Sr₂NbCoO₆ (P4/mcc), oxygen vacancy hopping, ion charge: -2, path: the easiest by ML-HSE06 on a learned potential's paths → migration barrier 0.7 eV
BaFe2S4 (Cccm), S migration by the vacancy mechanism, charge: -2, path: the easiest by ML-r2SCAN+rVV10 on a learned potential's paths → migration barrier 1.1 eV